# Approximate values from a learned model (not first-principles results)

We ran ML-r2SCAN on La2IrO5 [P-3] and found that its static dielectric constant ε0 is 25.5.

We ran ML-r2SCAN+rVV10 and HSE06 on ordered MgTe0.75S0.25 [P-43m] and found that its static dielectric constant ε0 is 7.1.

When Rb5AgP2 [Immm] is calculated with ML-r2SCAN, the static dielectric constant ε0 is 11.5.

When Cs3Y2NpTe6 [C2/m] is calculated with ML-r2SCAN and PBEsol+U, the static dielectric constant ε0 is 12.8.

When Rb2GeO5 [C2/c] is calculated with ML-HSE06, the static dielectric constant ε0 is 6.42.

We ran ML-r2SCAN on Ba3LaCoO6 [R-3c] and found that its static dielectric constant ε0 is 17.4.

When Ba3SeO6 [R-3] is calculated with ML-r2SCANh, the static dielectric constant ε0 is 15.4.

When SrBr2 [P-62m] is calculated with ML-r2SCAN and r2SCAN+rVV10, the static dielectric constant ε0 is 10.4.